Output of a DFT surrogate for materials that may not exist (not first-principles results):

[ML-r²SCAN] phenakite (Be2SiO4), T = 300 K: isotopically pure lattice thermal conductivity = 62 W m⁻¹ K⁻¹
[ML-r2SCAN+rVV10] Ge1 Mg1 Rb2 S4 (I-42m): average lattice thermal conductivity κL at 300 K without isotope scattering (Boltzmann transport equation, r2SCAN) = 2.5 W m⁻¹ K⁻¹
[ML-r²SCAN] CsTmCd3Hg2Se7 (Cmcm), at 300 K: isotopically pure lattice thermal conductivity = 0.4 W m⁻¹ K⁻¹
[ML-r²SCAN] Nb1 O14 Sc6 Ta1 (Cmcm), T = 300 K: isotopically pure lattice thermal conductivity = 6 W m⁻¹ K⁻¹
[ML-r²SCAN] pyrochlore Er2Pd2O7, temperature: 300: average lattice thermal conductivity κL at 300 K without isotope scattering (Boltzmann transport equation, r2SCAN) = 12 W m⁻¹ K⁻¹
[ML-r2SCAN+rVV10] Cs4 H2 I3 P1 (C2/m), T = 300 K: isotopically pure lattice thermal conductivity = 0.4 W m⁻¹ K⁻¹
[ML-r²SCAN] Fr2BaP4O12 (P-4m2), at 300 K: isotopically pure lattice thermal conductivity = 0.9 W m⁻¹ K⁻¹
[ML-r²SCAN] Cs2 Ge1 Pb1 (P-42c), temperature: 300: average lattice thermal conductivity κL at 300 K without isotope scattering (Boltzmann transport equation, r2SCAN) = 0.24 W m⁻¹ K⁻¹
[ML-r²SCAN] Cd3 In8 S9 Se8 Zn2 (P1), T = 300 K: isotopically pure lattice thermal conductivity = 4 W m⁻¹ K⁻¹
[ML-r²SCAN] In1 Na2 S8 Sc1 Sn2 (C2/c), T = 300 K: isotopically pure lattice thermal conductivity = 1.7 W m⁻¹ K⁻¹
[ML-r2SCAN+rVV10] BPH20C15O3F3 (C2), T = 300 K: isotopically pure lattice thermal conductivity = 1.1 W m⁻¹ K⁻¹
[ML-r²SCAN] YSiBO5 (P31), at 300 K: isotopically pure lattice thermal conductivity = 4 W m⁻¹ K⁻¹
[ML-r2SCAN+rVV10] Mn2GeS4 (Pnma): average lattice thermal conductivity κL at 300 K without isotope scattering (Boltzmann transport equation, r2SCAN) = 2.6 W m⁻¹ K⁻¹
[ML-r2SCAN+rVV10] Cs2 K1 Na1 Se2 (Ibam), T = 300 K: isotopically pure lattice thermal conductivity = 0.9 W m⁻¹ K⁻¹
[ML-r2SCAN+rVV10] Ba1 O1 Sc2 Se3 (I-4m2), T = 300 K: isotopically pure lattice thermal conductivity = 3.1 W m⁻¹ K⁻¹
[ML-r²SCAN] Ba1 Mo1 O4 (I41/a), T = 300 K: isotopically pure lattice thermal conductivity = 2.6 W m⁻¹ K⁻¹